Machine-learning estimates (not simulated directly).

ML-DFT-HSE06 run on rhombohedral Ga3O3(SbO4) (space group R3m, #160) finished: electronic polarisability = 14.6 Å³ per formula unit
ML-DFT-HSE06 run on monoclinic C13H16O (space group Cc, #9) finished: electronic polarisability = 21.4 Å³ per formula unit
ML-DFT-r2SCAN run on orthorhombic NaIO2F2 (space group Cmcm, #63) finished: electronic polarisability = 7.9 Å³ per formula unit
ML-DFT-HSE06 run on monoclinic Mg4Mo2O9 (space group C2/c, #15) finished: electronic polarisability = 19.3 Å³ per formula unit
ML-DFT-HSE06 run on monoclinic Ba2HoRuO6 (space group P21/c, #14) finished: electronic polarisability = 19.9 Å³ per formula unit
ML-r²SCAN+U and HSE06 run on monoclinic Tl2NiGeO5 (space group P21/m, #11) finished: electronic polarisability = 18.0 Å³ per formula unit
ML-DFT-r2SCAN run on monoclinic KYNbInO6 (space group Cc, #9) finished: electronic polarisability = 16.4 Å³ per formula unit
ML-r²SCAN+U and HSE06 run on monoclinic Mg(CuO)2(PO4)2 (space group P21/c, #14) finished: electronic polarisability = 21.9 Å³ per formula unit